Formula  Symmetry  System  Functional  Remark  Result
non-crystalline Si₂₃Al₈.₅Zr₅.₆O₄₉.₁N₁₃.₈  -  -  ML-r2SCAN  a learned potential made the glass  static dielectric constant ε0 7.7
Pd₁₅HfMg₄  P4/mmm, no. 123  -  ML-r2SCAN  -  bulk modulus 152 GPa
ZrRh₃(110) (Pm3̄m) on a CaTiO₃(001) (Pnma) substrate  -  -  ML-r²SCAN+rVV10 with HSE06 band edges  this method failed a lab check  n-type SBH 0.40 eV
Mg2ZnTeO6  R3  -  ML-r2SCAN  -  εs 11.2
ordered KMn₃Tl₂Br₄.₅Cl₄.₅  Cmmm, no. 65  -  ML-HSE06  -  estimated band-gap energy 4.34 eV
C16H10N4O5  C2/c  (110) surface  ML-r2SCAN  -  valence band maximum below the vacuum level 5.89 eV
crystalline TiN on amorphous HfSiO4 with 2 O/nm² between them  -  -  ML-r2SCAN  a learned potential made the glass; this method failed a lab check  Φm,eff 4.74 eV
W₃BS₈ (013)  Pmc2₁, no. 26  from the bulk band edges  ML-r²SCAN+rVV10  -  valence band maximum below the vacuum level 5.49 eV